Surrogate-model predictions

| Formula | Method | Remark | Result |
|---|---|---|---|
| hexagonal MgB2(10-10)/tetragonal CaCrO4(100) junction | surrogate r²SCAN+rVV10 | this method failed a lab check: work of separation | work of interfacial separation 2.34 J m-2 |
| cubic Al(100)/orthorhombic Ni2Si(100) junction | surrogate r²SCAN+rVV10 | - | work of interfacial separation 3.58 J m-2 |
| Pm-3n Mo3Ga(111) on P63/mmc NbSe2(0001) | surrogate r²SCAN+rVV10 | - | work of interfacial separation 2.53 J m-2 |
| R-3m B13C2(01-12) on P4/nmm SnO(001) | surrogate r²SCAN+rVV10 | this method failed a lab check: work of separation | work of interfacial separation 2.2 J m-2 |
| hexagonal Ti(0001)/cubic YIr2(110) junction | surrogate r²SCAN+rVV10 | - | work of interfacial separation 5.3 J m-2 |
| Al(001) on LiF(110) | surrogate r²SCAN+rVV10 | this method failed a lab check: a work of adhesion's change between two substrates | work of separation (WoS) 0.43 J m-2 |
| tetragonal NbAs(001)/cubic MgSc2S4(100) junction | surrogate r²SCAN+rVV10 | this method failed a lab check: work of separation | work of interfacial separation 1.99 J m-2 |
| hexagonal NbSi2(0001)/orthorhombic CaCl2(010) junction | surrogate r²SCAN+rVV10 | this method failed a lab check: work of separation | work of interfacial separation 0.8 J m-2 |
| cubic ScB12(110)/cubic TmTl(110) junction | surrogate r²SCAN+rVV10 | - | work of interfacial separation 3.15 J m-2 |
| Im-3m Ir3Ge7(100) on Fm-3m HgPo(100) | surrogate r²SCAN+rVV10 | - | work of interfacial separation 1.12 J m-2 |
| rhombohedral Mo3Te4(11-20)/cubic Ir(111) junction | surrogate r²SCAN+rVV10 | - | work of interfacial separation 2.22 J m-2 |
| hexagonal ZnO(0001)B/rhombohedral KPrO2(0001) junction | surrogate r²SCAN+rVV10 | - | work of interfacial separation 1.12 J m-2 |
| cubic HfRu(110)/tetragonal Zr2Si(101) junction | surrogate r²SCAN+rVV10 | - | work of interfacial separation 3.39 J m-2 |
| orthorhombic RuAs2(010)/cubic TlCl(110) junction | surrogate r²SCAN+rVV10 | - | work of interfacial separation 0.63 J m-2 |
| cubic K2PtCl6(111)/cubic Rb2Te(111) junction | surrogate r²SCAN+rVV10 | - | work of interfacial separation 0.26 J m-2 |
| rhombohedral Ni3S2(10-11)/hexagonal Zr(0001) junction | surrogate r²SCAN+rVV10 | - | work of interfacial separation 3.56 J m-2 |
| cubic ZrN(100)/trigonal ZrS2(0001) junction | surrogate r²SCAN+rVV10 | this method failed a lab check: work of separation | work of interfacial separation 1.59 J m-2 |
| orthorhombic FeSe2(010)/tetragonal TeO2(101) junction | surrogate r²SCAN+rVV10 | - | work of interfacial separation 0.36 J m-2 |
| rhombohedral B13C2(01-12)/tetragonal TiAl3(112) junction | surrogate r²SCAN+rVV10 | - | work of interfacial separation 4.32 J m-2 |
| cubic LaMg(100)/tetragonal PdHg(101) junction | surrogate r²SCAN+rVV10 | - | work of interfacial separation 2.47 J m-2 |
| tetragonal ZrAl3(001)/cubic ZnS(110) junction | surrogate r²SCAN+rVV10 | this method failed a lab check: work of separation | work of interfacial separation 1.1 J m-2 |
| cubic ScSb(100)/hexagonal Al5C3N(0001) junction | surrogate r²SCAN+rVV10 | this method failed a lab check: work of separation | work of interfacial separation 0.7 J m-2 |
| TiSi2(010) (Fddd)/trigonal TiSe2(0001) junction | surrogate r²SCAN+rVV10 | - | work of interfacial separation 0.78 J m-2 |
| cubic Mo3Al2C(110)/tetragonal CuInS2(110) junction | surrogate r²SCAN+rVV10 | this method failed a lab check: work of separation | work of interfacial separation 2.13 J m-2 |